Estimated by a model fitted to DFT

Cmcm V2B3(010) grown on R-3m Ge4As2Te7(0001) by ML-predicted r2SCAN+rVV10 (remark: this method failed a lab check: work of separation) -> W_sep 2.4 J/m²
F-43m ZnSe(100) grown on Pnnm InS(100) by ML-predicted r2SCAN+rVV10 -> W_sep 0.4 J/m²